Estimated by a model fitted to DFT

## θ-Al2O3, one Ni atom in an interstitial position immediately neighbouring W on the Al sublattice
ML-HSE06 results
binding energy (positive if they attract) (W_Al(0) + Ni_i(0) → W_Al–Ni_i(0)): 0.86 eV

## hexagonal La2O3, Cl-on-O substitution directly beside the Sr_La substitutional defect
surrogate HSE06 results
pair binding energy at total charge +2: 0.76 eV

## wurtzite BeO, C atom occupying a Be site next to K at a Be site
ML-HSE06 results
binding energy associated with C_Be(-2) + K_Be(-1) → C_Be–K_Be(-3): 0.26 eV

## tetragonal SrTiO3, single W atom replacing Ti adjacent to Nb at a site normally held by Sr
estimated HSE06 results
energy lowering upon pairing, Nb_Sr(+1) + W_Ti(+2) → Nb_Sr–W_Ti(+3): 0.06 eV

## zinc-blende GaAs, S at a site normally held by As paired with substitutional Mo on the Ga site at nearest-neighbour distance
ML-HSE06 results
binding energy (positive if they attract) (Fermi level at the conduction band's bottom): 0.8 eV

## Hf0.5Zr0.5O2 in hafnia's polar orthorhombic form, with Hf and Zr in alternate (001) planes, 1NN complex of a single W atom replacing Zr with B occupying one Hf site
surrogate HSE06 results
binding energy when E_F lies at the conduction band's bottom: -0.54 eV

## monoclinic ZrO2, K_Zr substitution paired with a vacant oxygen site
ML-estimated HSE06 results
binding energy (positive if they attract) (between neutral defects): 6.93 eV

## monoclinic HfO2, yttrium substituting for hafnium paired with interstitial lithium
ML-HSE06 results
association energy for Y_Hf(-1) + Li_i(-1) → Y_Hf–Li_i(-2): -0.02 eV

## monoclinic Ga2O3, Si-on-Ga substitution in the first coordination shell of the F_i defect
surrogate HSE06 results
binding energy for Si_Ga(+1) + F_i(0) → Si_Ga–F_i(+1): -0.04 eV

## 4H-SiC, Co atom at an interstitial site next to a F atom at an interstitial site
ML-estimated HSE06 results
E_B (neutral): 3.47 eV

## zinc-blende SiGe, interstitial C next to interstitial F, an ordered alloy
ML-HSE06 results
binding energy (positive if they attract) (Fermi level at the conduction band's bottom): 0.6 eV

## Si-I, vanadium interstitial defect complexed with a Ni interstitial defect
ML-hybrid DFT (HSE06) results
Eb (energy cost of separating the pair) for Niᵢ (q = 0) + vanadiumᵢ (q = +2) → (Niᵢ-vanadiumᵢ) (q = +2): 0.19 eV

## β-Si3N4, 1NN complex of Sb occupying one Si site with Mg at a site normally held by Si
ML-estimated HSE06 results
binding energy (Fermi level at the valence band's top): 0.49 eV

## rutile GeO2, nearest-neighbor pair of a Co atom at an interstitial site and a La atom occupying a Ge site
ML-HSE06 results
neutral complex dissociation energy: 3.6 eV

## α-quartz SiO2, nearest-neighbour configuration of Ga occupying one O site and I at a site normally held by O
ML-estimated HSE06 results
binding energy of the complex formed via Ga_O(+2) + I_O(+1) → Ga_O–I_O(+3): -0.21 eV

## wurtzite ZnO, N_i defect with F on the O sublattice as its nearest neighbour
ML-predicted HSE06 results
binding energy (positive if they attract) (F_O(+1) + N_i(0) → F_O–N_i(+1)): 0.23 eV

## w-AlN, Zn_Al substitutional defect with Si occupying one Al site as its nearest neighbour
ML-HSE06 results
binding energy when E_F lies at the valence band's top: 0.03 eV

## diamond-cubic Ge (Fd-3m), nearest-neighbor pair of a Cu_i interstitial and Sb at a Ge site
estimated HSE06 results
defect-pair binding energy for Sb_Ge(+1) + Cu_i(+1) + 2 e⁻ → Sb_Ge–Cu_i(0): -0.11 eV

## wurtzite GaN (P63mc), N interstitial next to Ta substituting for Ga
surrogate HSE06 results
charge-neutral pair binding energy: 2.24 eV

## diamond, interstitial F atom as a nearest neighbour of the H_i defect
surrogate HSE06 results
defect-pair binding energy for F_i(-1) + H_i(0) → F_i–H_i(-1): 0.51 eV

## ZrSiO4 (I41/amd), nearest-neighbour pair of a vacancy on the Zr sublattice and W at a site normally held by Si
ML-predicted HSE06 results
binding energy (positive if they attract) (W_Si(+2) + v_Zr(+1) → W_Si–v_Zr(+3)): -0.25 eV

## 2H-MoS2 (P63/mmc), titanium at a molybdenum site beside copper on the molybdenum site
ML-estimated HSE06 results
pair binding energy (Cu_Mo(0) + Ti_Mo(0) → Cu_Mo–Ti_Mo(0)): 0.43 eV

## sinoite (Si2N2O), complex of a Ge atom occupying a Si site and a Na interstitial
ML-predicted HSE06 results
neutral-state association energy: 1.39 eV

## c-In2O3, Na_In-S_O complex
ML-estimated HSE06 results
charge-neutral pair binding energy: 3.61 eV